Ta₄Ir₅Al in P2/m, no. 10 was studied in ML-r2SCAN, where its 11 component of the elastic stiffness tensor in Voigt notation equals 457 GPa. SbTaS₄ in P4̄2₁m, no. 113 was studied in ML-r2SCAN, where its cohesive energy per atom equals 4.4 eV per atom. A (111)-oriented surface of Cr₃Co in Pm3̄n, no. 223 was studied in ML-r2SCAN, where its average surface stress (f_xx + f_yy)/2 (positive in tension) equals -0.4 N/m. Al0.0625Ga0.9375As/Si on Si(001) was studied in ML-HSE06+SOC, where its predicted E_g(Al₀.₀₆₂₅Ga₀.₉₃₇₅As) equals 1.1 eV. Ni₁₀Si₃O₁₆ in R3̄m, no. 166 was studied in ML-r2SCAN, where its net magnetization equals 0.00 T. Within ML-r²SCAN+rVV10, Ag₃TaTe₂S₂ in P2/m, no. 10 is found to have an upper limit of the phonon spectrum of 410 cm⁻¹. Within ML-r²SCANh, TbPdP in Pnma, no. 62 is found to have a V/N of 18 Å3/atom. Within ML-r²SCAN and HSE06, SrZrSi₂O₇ in C2, no. 5 is found to have a frequency of the most intense IR-active phonon of 890 cm⁻¹. Within ML-r2SCAN, Tl₂Zr₃S₆ in C2/m, no. 12 is found to have a vib. free energy (1000 K) of -416 meV per atom. LiBrF₄ in P1̄, no. 2 was studied in ML-r2SCAN, where its predicted dE_g/d ln V equals 0.5 eV. Within ML-r²SCAN+U, LaCrTaO₆ in P3̄1c, no. 163 is found to have a fractional change in magnetic moment per fractional change in volume of 0.4. Within ML-r2SCAN, TaPd2Au2 in C2/m is found to have a minimum unscreened plasma frequency of 3.1 eV. Within ML-r²SCAN shifted to the HSE06 gap, Ba₂Sr₃CaMg₂Si₄O₁₆ in P3m1, no. 156 is found to have a direct absorption coefficient at 589 nm of 0 per μm. A tin vacancy defect (v(Sn)) in MgZn₃Sn₄As₆P₂ in P2₁, no. 4 (under the most favorable growth conditions for the defect) was studied in ML-r²SCAN with HSE06 band edges (remark: further charges may be stable), where its defect formation energy ΔH_D,q (q = +2, E_F = E_V) equals 1.7 eV. CsBa₃LaCu₃Br₁₃ in Pmc2₁, no. 26 was studied in ML-HSE06, where its predicted lowest direct bandgap equals 3.7 eV. Bi₅Ag₂Sc in I4/mmm, no. 139 was studied in ML-r2SCAN, where its L* (CIELAB colour) equals 85. Within ML-r²SCAN+rVV10 shifted to the HSE06 gap, ZnSn₂(CO₃)₂F₂ in R3̄m, no. 166 is found to have a direct absorption edge (α = 10 μm⁻¹) of 4.9 eV. Eu5Lu3O12 in I212121 was studied in ML-r²SCAN and HSE06, where its maximum effective transverse piezoelectric coefficient e_31,f equals 0.04 C/m². Within ML-r2SCAN, BeZnS₂ in Pna2₁, no. 33 is found to have a magnitude of d_h of 0.3 pC/N. B6Te10Pt8O3 in Pmmm was studied in ML-r²SCAN+rVV10, where its DOS(E_F) (with SOC) equals 0.18 per eV per atom. LiZn₂ in I4₁/amd, no. 141 was studied in ML-r2SCAN, where its unscreened plasma energy (minimum over polarisation directions) equals 6.4 eV. BePb₃Br₈ in R3̄m, no. 166 was studied in ML-r²SCAN shifted to the HSE06 gap+SOC, where its direct absorption edge (α = 1 μm⁻¹) equals 3.2 eV. Ti6BiZn5 in P-4m2 was studied in ML-r2SCAN (remark: probably metallic, and in good metals electrons carry most of the heat), where its minimum lattice thermal conductivity equals 0.9 W/mK. Ca₄IrO₆ in R3̄c, no. 167 was studied in ML-r2SCAN, where its m_e* (DOS) equals 7 mₑ.